formula, symmetry, system, theory, remark, result
YLaSi3, Cmcm, (010) surface, ML-DFT-r2SCAN, -, work function Φ 2.71 eV
MgRh/SiGe(110) metal-semiconductor junction, -, -, ML-r2SCAN with HSE06 band edges, this method failed a lab check, Schottky barrier to the conduction band 0.74 eV
CeS3, P2_1/m, "neutral missing sulfur atom, under sulfur-rich conditions", ML-r2SCAN+rVV10, -, formation energy E_f 0.48 eV
Zn4As2O9, P-3c1, -, ML-DFT-r2SCAN, -, "directionally averaged lattice thermal conductivity κ_l at 300 K for a monoisotopic composition (Peierls–Boltzmann equation, r2SCAN) 4.1 W/m·K"
In5MnY, P4/mmm, -, ML-DFT-r2SCAN, -, K_0 58 GPa
Ba8In2Si, C2/m, -, ML-DFT-r2SCAN, -, K_0 15.2 GPa
amorphous Hf46Sr21La19Ba14 oxide, -, -, ML-r2SCAN+rVV10, a learned potential made the glass, formation energy -3.58 eV atom⁻¹
GaBa6Si2, Immm, -, ML-DFT-r2SCAN, -, K_0 18.8 GPa
Hf0.48Si0.33Ca0.19O0.982N0.552 glass, -, -, ML-r2SCAN+rVV10, a learned potential made the glass, formation energy -2.68 eV atom⁻¹
Pr2Ir3Si5, Ibam, -, ML-DFT-r2SCAN, 4f levels left out, estimated bandgap 0.00 eV
NbZr2Si, P4_2/n, (100) surface, ML-DFT-r2SCAN, -, surface energy per unit area 2.08 J/m^2
RuAl(110) on Ta2C(01−12) (anti-CdI2 structure), -, -, ML-r2SCAN+rVV10, this method failed a lab check, interfacial work of separation 3.95 J/m^2
monolayer HfS2 on Zr(10-10), -, -, ML-r2SCAN+rVV10 with HSE06 band edges, this method failed a lab check, Schottky barrier to the conduction band 0.48 eV
Rh4ZnAl3, P4/mmm, -, ML-DFT-r2SCAN, -, plasma frequency ω_p 4.92 eV
"CaF2(111)/KMgH3(100) interface, lattice match 3", -, -, ML-r2SCAN+rVV10, this method failed a lab check, interfacial work of separation 0.37 J/m^2
AuLaNa2O, P6_3mc, -, ML-DFT-r2SCAN, -, ΔH_f -1.36 eV atom⁻¹